Estimated by a model fitted to DFT

Within ML-predicted r2SCAN, the Ge interstitial carrying total charge +4 in rhombohedral LaAlO3 is found to have a migration enthalpy of 1.86 eV. Within estimated HSE06, B on Si's site next to Pd on Si's site in diamond cubic Si (Fd-3m) (remark: shallow levels aren't counted) is found to have a transition level for +1/0 relative to the VBM of 0.31 eV. Within ML-estimated HSE06, one Ni atom in an interstitial position adjacent to As at a site normally held by O in α-Al2O3 is found to have a binding energy associated with As_O(-1) + Ni_i(-1) → As_O–Ni_i(-2) of 0.56 eV. The nearest-neighbour pair of one Mg atom in place of a host Si atom and an interstitial Mn atom in 4H-SiC was studied in ML-estimated HSE06, where its binding energy (positive if they attract) (Mg_Si(-1) + Mn_i(+2) → Mg_Si–Mn_i(+1)) equals 2.88 eV. The Be_Zr-Sr_Zr complex in monoclinic ZrO2 was studied in ML-HSE06, where its charge-conserving binding energy for Be_Zr(0) + Sr_Zr(0) → Be_Zr–Sr_Zr(0) equals 1.87 eV. The nearest-neighbour pair of Zn substituting for Ga and C at a site normally held by Ga in monoclinic Ga2O3 was studied in ML-HSE06 (remark: shallow levels aren't counted), where its thermodynamic +2/+1 level above the valence band equals 0.47 eV. Interstitial vanadium neighboring a substitutional Al impurity at the Mg site in rock-salt MgO was studied in ML-predicted HSE06, where its binding energy (positive if they attract) (Al_Mg(+1) + vanadium_i(+1) → Al_Mg–vanadium_i(+2)) equals -0.13 eV. One C atom in place of a host Si atom paired with Sc substituting for Si at nearest-neighbour distance in beta-Si3N4 (P63/m) was studied in ML-HSE06, where its binding energy (positive if they attract) (C_Si(+1) + Sc_Si(0) → C_Si–Sc_Si(+1)) equals 1.27 eV. A complex of one Fe atom in place of a host Al atom and Ga on the N sublattice at nearest-neighbour separation in wurtzite AlN was studied in estimated HSE06 (remark: shallow levels aren't counted), where its transition level above valence band (+1/0) equals 2.52 eV. The first-neighbour pair formed by the H interstitial and an interstitial Fe atom in crystalline InGaZnO4, with Ga and Zn ordered in rows was studied in ML-HSE06, where its binding energy at E_F = mid-gap equals -0.31 eV. The Nb_Hf-Zr_Hf complex in monoclinic HfO2 was studied in estimated HSE06, where its binding energy for E_F pinned at the host's own trapped hole's level equals 0 eV. Cd on the Ga site paired with a Ga vacancy with charge -4 in GaAs (zinc-blende) was studied in ML-r2SCAN, where its migration barrier equals 2.05 eV. Within estimated HSE06, the 1NN complex of one Mn atom in an interstitial position with F at an interstitial site in alpha-GaN (remark: shallow levels aren't counted) is found to have a transition level above valence band (0/-1) of 2.86 eV. Within estimated HSE06, Hf in place of one B atom paired with I replacing a N atom in bulk hexagonal BN (remark: shallow levels aren't counted) is found to have a +3/+1 thermodynamic level (from VBM) of 1.94 eV. A complex of C in place of one Se atom and F at a Se site in bulk 2H-WSe2 was studied in ML-predicted HSE06 (remark: shallow levels aren't counted), where its 0/-1 charge-state transition energy above the VBM equals 0.57 eV. Within ML-predicted HSE06, the -1 state of Al on interstitial sites in HfZrO4 (Pc) (ordered ferroelectric) is found to have an energy barrier for diffusion (excluding formation) of 1.51 eV. Within estimated HSE06, the Br_O-N_O complex in α-quartz SiO2 is found to have a stabilization energy of the pair in Br_O(+1) + N_O(+1) → Br_O–N_O(+2) of -0.31 eV. A single La atom replacing Hf with a single O vacancy as its nearest neighbour in HfSiO4 (I41/amd) was studied in ML-predicted HSE06 (remark: shallow levels aren't counted), where its ε(-2/-3) − E_V equals 6.67 eV. Pd at a Ge site paired with Si in place of one Ge atom in germanium was studied in surrogate HSE06 (remark: shallow levels aren't counted), where its transition level above valence band (-1/-2) equals 0.73 eV. The 1NN complex of a single O interstitial with a single Fe atom replacing In in bixbyite In2O3 was studied in estimated HSE06, where its binding energy (positive if they attract) (Fe_In(-1) + O_i(0) → Fe_In–O_i(-1)) equals 0.49 eV.